About these data: all values are estimated by a machine-learned model of the named method and are neither calculated nor measured. Some random noise has been added.

With the surrogate HSE06 functional, the pair binding energy for SiGe, ordered as zinc blende (the real alloy is random) containing Pd on the Ge sublattice and a single Co atom replacing Si as nearest neighbours (remark: all defects neutral) works out to 0.12 eV.
Method: surrogate r2SCAN; property: work of separation; structure: Pt(001)/matlockite-type BiOCl(001) with a sheet density of 6.6e14 F atoms per cm² between film and substrate (remark: not checked against measurements); value: about 0.30 J/m².
[surrogate r2SCAN] The minimum segregation energy (interface minus semiconductor interior, at the most favourable site) for one P atom in place of a host Si atom placed at the Rh (fcc)-on-SiGe(001) interface (remark: an idealized interface) is -0.73 eV.
Surrogate HSE06 | the defect in Ge made by adding interstitial vanadium to a vacant site bordered by four Be in substitutional positions | trap binding energy (last interstitial only, all species neutral, positive if trapped) | 2.8 eV
Note that the surrogate r2SCAN relaxed film-substrate work of separation for the Au(111)-on-LiTaO3(10-10) (lithium niobate structure) interface carrying an amount of S equivalent to 0.85 ML (remark: not checked against measurements) is 0.2 J/m².
Note that the surrogate HSE06 association energy (energy released on pairing, with all species neutral) for substitutional W on the Ge site next to one W atom in place of a host Ge atom in SiGe, ordered as zinc blende (the real alloy is random) is about 1.0 eV.
What does surrogate r2SCAN give for the interface segregation energy of an extra S atom between lattice sites located at the Si(110)/CoSi boundary (remark: an idealized interface)? about -2.0 eV.
The table lists the surrogate HSE06 neutral-state binding energy for an interstitial Fe atom and substitutional Zn on the Ge site in adjacent positions in the SiGe, ordered as zinc blende (the real alloy is random) lattice as 1.5 eV.
